Crystal  Symmetry  System  Theory  Remark  Ionization energy [eV]
SrYAgCl6  P-31c  (10-12) face  ML-r2SCAN+rVV10  -  6.76
CaGa2P2O7  R32  (0001) face  ML-DFT (r2SCAN)  -  4.97
Rb2Zn5P4  Cmcm  (041) surface  ML-r2SCAN+rVV10  -  3.31
YSe2  C2/m  (101) surface  ML-DFT (r2SCAN)  -  5.44
VO[BiO2F(OH)]  P212121  (100) face  ML-r2SCAN+U+rVV10  -  7.31
CeP2O6F2  P-3m1  (0001) face  ML-r2SCAN+rVV10  -  8.41
W2O3(PO4)2  R-3m  (01-12) face  ML-r2SCAN+U+rVV10  -  8.96
PmScSiO5  P21/c  (001) face  ML-DFT (r2SCAN)  4f levels left out  6.14
Ba2BiSbO6  Fm-3m  (111) face  ML-DFT (r2SCAN)  -  3.64
Pb2O3  P21/c  (102) face  ML-r2SCAN+rVV10  -  5.98
AuAl5Se8  P-42m  (001) face  ML-r2SCAN+rVV10  -  5.65
CuAlS2  R-3c  (11-20) face  ML-DFT (r2SCAN)  -  5.69